Task: estimate the ML-r2SCAN result for Fe2ReRh5 [I4/mmm].
Answer: shear modulus 135 GPa

Task: estimate the ML-HSE06 result for ZrWTeO8 [P2].
Answer: optical dielectric constant 4.07

Q: What does ML-r2SCAN give for Mg2As2O7 [P21/c]?
A: The shear modulus is 59 GPa.

Task: estimate the ML-r²SCAN+rVV10 result for NaAu4I5 [I4/m].
Answer: effective mass of electrons 0.45 m0

Task: estimate the ML-r²SCAN+rVV10 result for bilayer CrThSe3 (remark: this method failed a lab check).
Answer: W_sep 0.344 J m⁻²

Task: estimate the ML-r²SCAN+rVV10 result for amorphous Ti55Al45 oxide (remark: a learned potential made the glass).
Answer: ΔE_f -3.27 eV per atom

Task: estimate the ML model of a dielectric-dependent hybrid + SOC result for β-Al0.75In0.25GaO3/β-Al1.25Ga0.75O3 on β-Al0.5Ga1.5O3(010) (remark: this method failed a lab check).
Answer: E_v(β-Al0.75In0.25GaO3) - E_v(β-Al1.25Ga0.75O3) 0.10 eV

Q: What does ML-r²SCAN+rVV10 give for the (100) surface of CsI2H5 [Pc]?
A: The VBM depth below vacuum is 6.21 eV.

Q: What does ML-r2SCAN give for Ti3In on an a-HfO2 substrate (remark: a learned potential made the glass; this method failed a lab check)?
A: The eWF is 3.61 eV.

Q: What does ML-r²SCAN+rVV10 give for a-AlInOx (Al:In = 51:49) (remark: a learned potential made the glass)?
A: The ΔE_f is -2.50 eV per atom.

Q: What does ML-r²SCAN+rVV10 give for a-ZrPOx (Zr:P = 81:19) (remark: a learned potential made the glass)?
A: The tensile modulus is 113 GPa.

Q: What does ML-r2SCAN give for the (101) surface of ReOsGe2P [Pbcn]?
A: The E_surf is 1.76 J m⁻².